Surrogate-model predictions for materials that may not exist:

formula  symmetry  system  functional  remark  result
a-Al0.13Ge0.34Sb0.06Te0.32S0.15  -  -  ML-HSE06  a learned potential made the glass  estimated band gap excluding tail states 1.62 eV
Sr3CaTa3AgO12  Cm  -  ML-r2SCAN  -  bulk modulus B_0 136 GPa
InAlAs (50% In)/Zn0.3125Cd0.375Mg0.3125S0.6875Se0.3125 interface, coherently strained to (110)-oriented InP  -  -  ML-HSE06 + spin-orbit coupling  this method failed a lab check  valence band offset E_v(first layer) − E_v(second layer) 1.19 eV
La2 Sb2 Sc1  P4/mbm, tetragonal  -  ML-PBEsol  -  rigidity modulus 36.1 GPa
a-SiO2/(Zr,Sr)O_x/a-HfO2 (Zr:Sr = 75:25 in the interlayer)  -  -  ML-r2SCAN  a learned potential made the glass; this method failed a lab check; the HfO2 is largely crystalline  shift in threshold voltage -0.417 V
B1 In2 O1 Y6  Fm-3m, cubic  -  ML-r2SCAN  -  rigidity modulus 58 GPa
V5Sn4  Pnma  (001) surface  ML-PBEsol  -  E_vac − E_F 4.55 eV
C3 Ga4  R-3m, rhombohedral  vacancy-mediated Ga self-diffusion, ion charge: 3, path: the easiest  ML-r²SCAN on a learned potential's paths  -  E_mig 0.81 eV